Ra$_{6}$ZrO$_{8}$ (Fm$\bar{3}$m, no. 225) was studied in ML-r²SCAN+U, where its effective mass of holes equals 1.5 m₀.
Within ML-r2SCAN meta-GGA, SrZn$_{2}$Sn$_{2}$O$_{7}$ (I4/mmm, no. 139) is found to have a bulk modulus B$_{0}$ of 168 GPa.
MnAlCl$_{6}$ (P1, no. 1) was studied in ML-HSE06 hybrid DFT, where its predicted E$_{g}$ equals 1.8 eV.
Within ML-r²SCAN+rVV10, C2/m NbAs2(20-1) on P63mc BeO(10-10) (remark: this method failed a lab check) is found to have a separation work of 0.5 J/m2.
rhombohedral GeSb$_{2}$Te$_{4}$(0001) contacted by hexagonal MoP(0001) was studied in ML-r²SCAN+rVV10 with HSE06 band edges (remark: this method failed a lab check), where its n-type Schottky barrier equals 0.0 eV.
Within an ML model of a dielectric-dependent hybrid + spin-orbit coupling, β-Al0.75In0.5Ga0.75O3/β-Ga2O3 on β-Al0.5Ga1.5O3(010) (remark: this method failed a lab check) is found to have an electron barrier from the first layer into the second layer of 0.1 eV.
Fr$_{2}$SnBr$_{5}$Cl (I4mm, no. 107) was studied in ML-r²SCAN+rVV10, where its effective mass of holes equals 1.6 m₀.
BaYPuO$_{6}$ (P$\bar{3}$1c, no. 163) was studied in ML-HSE06 hybrid DFT, where its predicted E$_{g}$ equals 3.4 eV.
GaAs0.25Sb0.75/InAs0.8125Sb0.1875 on InP(001) was studied in ML-HSE06 + spin-orbit coupling (remark: this method failed a lab check), where its electron barrier from the first layer into the second layer equals -0.7 eV.
Ba2SiN2 (Cmce) was studied in ML-r²SCAN, from the Fermi surface, where its ⟨ħω_p⟩ equals 0.9 eV.
Within ML-r²SCAN with HSE06 band edges, InAlP$_{2}$(001) covered by PdSb$_{2}$ (remark: this method failed a lab check) is found to have an n-type Schottky barrier of 1.3 eV.
Nd$_{2}$ZnSb$_{4}$ (P$\bar{4}$m2, no. 115) was studied in ML-r²SCAN+rVV10, where its bulk modulus B$_{0}$ equals 65 GPa.
I4/mmm TaNi2(001) on P63mc AlN(10-10) was studied in ML-r²SCAN+rVV10 with HSE06 band edges (remark: this method failed a lab check), where its n-type Schottky barrier equals 2.9 eV.
SrV$_{6}$O$_{11}$ (Ama2, no. 40) was studied in ML-r²SCAN+U, where its CBM effective mass equals 5 m₀.
Zn$_{4}$Si$_{3}$As$_{6}$Te (P2$_{1}$/c, no. 14) was studied in ML-r²SCANh, where its optical dielectric constant equals 10.
Within ML-HSE06 hybrid DFT, Sc4IrPd2 (R-3m) is found to have a predicted E$_{g}$ of 0.0 eV.
F-43m BP(100) on Ibam SiSe2(010) was studied in ML-r²SCAN+rVV10 (remark: this method failed a lab check), where its separation work equals 0.5 J/m2.
The (101) surface of Mg3BeTe4 (I-42m) was studied in ML-r²SCAN+rVV10, where its surface energy σ equals 0.6 J/m2.
Within ML-r2SCAN meta-GGA, rubidium gadolinium bis(molybdate) (RbGdMo$_{2}$O$_{8}$) (Pbcn, no. 60) is found to have a predicted E$_{g}$ of 4.1 eV.
the cubic BaO(100)/tetragonal SnO(001) interface was studied in ML-r²SCAN+rVV10 (remark: this method failed a lab check), where its separation work equals 0.3 J/m2.
the junction between ZnS$_{1-x}$Te$_{x}$ (x = 0.8125) and AlSb, (001) orientation, at the in-plane lattice constant of GaSb was studied in ML-HSE06 + spin-orbit coupling (remark: this method failed a lab check), where its electron barrier from the first layer into the second layer equals 0.3 eV.
Si(100) covered by RhBi, with segregated Al was studied in ML-r2SCAN meta-GGA, where its interfacial energy equals -0.4 J/m2.
Within ML-r²SCAN+rVV10, the B32 LiGa(110)/orthorhombic CaBr$_{2}$(010) interface, fit 2 (remark: this method failed a lab check) is found to have a separation work of 0.5 J/m2.
Within ML-r2SCAN meta-GGA, Sr$_{3}$Al$_{4}$O$_{9}$ (R32, no. 155) is found to have a CBM effective mass of 0.5 m₀.
Within ML-r²SCAN+rVV10, ScCdAsSe (P3m1, no. 156) is found to have a predicted E$_{g}$ of 1.0 eV.
Within ML-r²SCAN+rVV10, 1L SnO in contact with graphite is found to have an unrelaxed work of separation W$_{sep}$ of 0.2 J/m2.
Within ML-HSE06, on the structure from r²SCAN+rVV10, SrGe$_{5}$(Sb$_{2}$Se$_{6}$)$_{3}$ (Pc, no. 7) is found to have an electronic contribution to the relative permittivity at the HSE06 level of 11.
TiCoPdAl (F$\bar{4}$3m, no. 216) was studied in ML-r2SCAN meta-GGA, where its free-carrier plasma frequency equals 2.8 eV.
The As$_\text{Si}$ defect in dicalcium silicate (Ca$_{2}$SiO$_{4}$) (Pnma, no. 62) was studied in ML-HSE06 hybrid DFT (remark: further charges may be stable), where its trap level E$_{t}$ − E$_{v}$ (+1/0) equals 4.0 eV.
Within ML-r²SCAN+rVV10, the tetragonal V$_{3}$B$_{2}$(110)/cubic BaSe(100) interface (remark: this method failed a lab check) is found to have a separation work of 1.4 J/m2.
Within ML-r2SCAN meta-GGA, amorphous 42.3SiO$_{2}$-34.9MgO-16.9TiO$_{2}$-5.8Ta$_{2}$O$_{5}$ (mol%) (remark: a learned potential made the glass) is found to have a predicted E$_{g}$ (with band tails) of 3.3 eV.
Within ML-r2SCAN meta-GGA, a pair of Ga_Rh and Rh_Ga antisite defects in La$_{6}$Zr$_{16}$Ga$_{8}$Rh$_{3}$ (P4mm, no. 99) (charge: 0) is found to have a defect formation energy E$_{form}$ of a closely spaced antisite pair of 0.2 eV.